Neural-network predictions for known or invented materials (not calculations):

We ran ML-r2SCAN meta-GGA on Nb20Al2CrTe12C in Amm2 and found that its electron-phonon resistivity at 300 K is 179 micro-ohm cm.

We ran ML-DFT (PBEsol) on V3N4 in C2/m and found that its bulk modulus K is 275 GPa.

We ran ML-r2SCAN meta-GGA on Au3P11 in Cm and found that its hole effective mass m_p* is 0.4 m₀.

We ran ML-r2SCAN meta-GGA on MnNbSe5 in P21/m and found that its estimated bandgap energy is 0.0 eV.

We ran ML-r2SCAN+U on thallium cobalt trichloride in Pbca and found that its formation energy from the elements is -1.1 eV atom⁻¹.

When PrAmSbO2 in P1 is calculated with ML-r2SCAN meta-GGA, the formation energy from the elements is -2.7 eV atom⁻¹.

When Tl4Ce3YS8 in R-3m is calculated with ML-r2SCAN+rVV10, the estimated bandgap energy is 0.7 eV.

We ran ML-r2SCAN with HSE06 band edges on the InAlAs2 (110)–LaGa2 interface (remark: this method failed a lab check) and found that its barrier height Φ_Bn is 0.4 eV.

We ran ML-r2SCAN+U+rVV10 on MgMn8Si10O30 in P1 and found that its formation energy from the elements is -2.7 eV atom⁻¹.

We ran an ML model of a dielectric-dependent hybrid + spin-orbit coupling on β-Al1.5In0.5O3/β-Al0.75In0.25GaO3 on β-Ga2O3(001) (remark: this method failed a lab check) and found that its CBM of β-Al0.75In0.25GaO3 relative to β-Al1.5In0.5O3 is -0.4 eV.

When amorphous H51Ti49 (2.555 g/cc) is calculated with ML-r2SCAN+rVV10 (remark: a learned potential made the glass), the formation energy is -0.1 eV atom⁻¹.

When YGa on diamond(001) is calculated with ML-r2SCAN with HSE06 band edges (remark: this method failed a lab check), the barrier height Φ_Bn is 4.2 eV.

We ran an ML model of a dielectric-dependent hybrid + spin-orbit coupling on a β-AlxIn1−xGaO3 (x = 0.75)/β-(AlxGa1−x)2O3 (x = 0.375) heterostructure, strained to β-Al0.75In0.5Ga0.75O3 (−201) (remark: this method failed a lab check) and found that its VBM of β-Al0.75In0.25GaO3 relative to β-Al0.75Ga1.25O3 is 0.1 eV.

We ran ML-r2SCAN on a learned potential's paths on carbon vacancy hopping in Ti7SiC8 in Fm-3m (path: the easiest) and found that its diffusion energy barrier is 3.4 eV.

When amorphous Si93Co7 oxynitride with 25% N is calculated with ML-r2SCAN+rVV10 (remark: a learned potential made the glass), the density is 2.6 g/cc.

We ran ML-r2SCAN meta-GGA on a (01-13) slab of Cd6CrGa(BS3)6 in P3m1 and found that its surface energy is 0.4 J/m².